Formula & Space group & System & Theory & Remark & Result \\
\hline
ScAs$_2$Ge$_2$ (101) & I4/mmm & - & ML-DFT-r2SCAN & - & adsorption energy of F by r2SCAN -1.38 eV \\
AuMoZn$_4$V$_2$ & R$\bar{3}$m & - & ML-DFT-r2SCAN & - & plasma frequency 2.94 eV \\
GaLa$_3$O$_6$ & Cmc2$_1$ & point defect La$_\text{i}$ & ML-r2SCAN with HSE06 band edges & further charges may be stable & transition level above valence band (0/-1) 4.66 eV \\
VB in contact with ZnSe (001) & - & - & ML-DFT-r2SCAN & - & interface energy 2.24 J/m² \\
Ti$_6$Al$_5$ & C2/m & - & ML-DFT-r2SCAN & - & bulk modulus 111 GPa \\
Hg$_5$SeF$_2$ & Cm & - & ML-DFT-r2SCAN & - & predicted band gap 0.20 eV \\
ordered HgSe$_{1.5}$S$_{0.5}$ (102) & P2$_1$ & from the bulk band edges & ML-r2SCAN+rVV10 & - & ionization potential 5.58 eV \\
Pd (110) contact to 1L-Bi$_2$Te$_3$ & - & - & ML-r2SCAN+rVV10 with HSE06 band edges & this method failed a lab check & electron barrier -0.34 eV \\